Estimates for ideal, clean interfaces

- cubic LaNi₂ (100) covered by cubic Ni₃Ge (100): surrogate r2SCAN+rVV10 work of separation W_sep 4.2 J m-2
- cubic ZrMo₂ (100) covered by bcc Li (100): surrogate r2SCAN+rVV10 work of separation W_sep 2.2 J m-2
- Al (111) bonded to quartz-type GeO₂ (0001): surrogate r2SCAN+rVV10 (remark: this method failed a lab check: a work of adhesion's change between two substrates) work of separation W_sep 0.3 J m-2
- orthorhombic YCuS₂ (100) covered by hexagonal Ru (0001): surrogate r2SCAN+rVV10 (remark: this method failed a lab check: work of separation) work of separation W_sep 2.1 J m-2
- Li (110) bonded to Si-terminated Mo₅Si₃ (110): surrogate r2SCAN+rVV10 (remark: this method has passed no lab check, and failed one on pairs that react) work of separation W_sep 2.1 J m-2
- tetragonal V₃B₂ (110) covered by B2 TiTc (100): surrogate r2SCAN+rVV10 work of separation W_sep 6.6 J m-2
- Sr (001) bonded to HfN (110): surrogate r2SCAN+rVV10 (remark: this method has passed no lab check, and failed one on pairs that react) work of separation W_sep 2.2 J m-2
- tetragonal PbTiO₃ (100) covered by cubic ScAl₃ (110): surrogate r2SCAN+rVV10 (remark: this method failed a lab check: work of separation) work of separation W_sep 2.2 J m-2
- cubic Ir (110) covered by ε-Cu₁₅Si₄ (110): surrogate r2SCAN+rVV10 work of separation W_sep 4.7 J m-2
- Fd-3m Bi2Ir2O7(110) on R3m GeTe(11-20): surrogate r2SCAN+rVV10 (remark: this method failed a lab check: work of separation) work of separation W_sep 1.2 J m-2
- Pbcn V2C(110) on I-42d CuGaS2(110): surrogate r2SCAN+rVV10 (remark: this method failed a lab check: work of separation) work of separation W_sep 3.1 J m-2
- rhombohedral Sb (0001) covered by hexagonal Zr (101̄0): surrogate r2SCAN+rVV10 work of separation W_sep 2.3 J m-2
- Fm-3m Ir(100) on P-43m Cu3TaSe4(100): surrogate r2SCAN+rVV10 (remark: this method failed a lab check: work of separation) work of separation W_sep 1.6 J m-2
- Cmcm CaSO4(100) on P-3m1 MgCl2(0001): surrogate r2SCAN+rVV10 work of separation W_sep 0.2 J m-2
- cubic YN (100) covered by cubic CdS (110): surrogate r2SCAN+rVV10 work of separation W_sep 0.7 J m-2
- AlB2-type YSi₂ (101̄0) covered by tetragonal Co₂B (110): surrogate r2SCAN+rVV10 work of separation W_sep 4.5 J m-2